Estimated by a model fitted to DFT

At the ML-predicted r2SCAN+rVV10 level, Pbcn Mo2C(111) on P212121 Ag2GeO3(001) (remark: this method failed a lab check: work of separation) shows an ideal work of separation of 3.1 J m⁻².
At the ML-predicted r2SCAN+rVV10 level, the PtTe(0001) (R-3m)/SrGeTeO6(11-20) (P312) interface (remark: this method failed a lab check: work of separation) shows an ideal work of separation of 0.7 J m⁻².
At the ML-predicted r2SCAN+rVV10 level, the TiSe(10-10) (P6_3/mmc)/MgF2(100) (P4_2/mnm) interface (remark: this method failed a lab check: work of separation) shows an ideal work of separation of 0.2 J m⁻².
At the ML-predicted r2SCAN+rVV10 level, the FeNi(100) (P4/mmm)/Cu2CdSiTe4(110) (I-42m) interface (remark: this method failed a lab check: work of separation) shows an ideal work of separation of 1.77 J m⁻².
According to ML-predicted r2SCAN+rVV10, the Co2MnSi(111) (Fm-3m)/PbTe(111) (Fm-3m) interface (remark: this method failed a lab check: work of separation) has an ideal work of separation of 1.92 J m⁻².
At the ML-predicted r2SCAN+rVV10 level, I4/m Hf5Te4(100) on R-3m Sb(0001) shows an ideal work of separation of 0.39 J m⁻².
According to ML-predicted r2SCAN+rVV10, the TaGe2(10-10) (P6_222)/Rb2Se(111) (Fm-3m) interface (remark: this method failed a lab check: work of separation) has an ideal work of separation of 0.88 J m⁻².
At the ML-predicted r2SCAN+rVV10 level, Fddd TiGe2(111) on Cmcm ScSi(001) shows an ideal work of separation of 2.24 J m⁻².